At the ML-r²SCAN+U and HSE06 level, As2MgMnO6 (R3) shows a k²_max (thickness-shear mode) of 4 %.